Ni5 Si1 Y3 [Imma] / ML-r2SCAN / estimated E<sub>gap</sub> 0.0 eV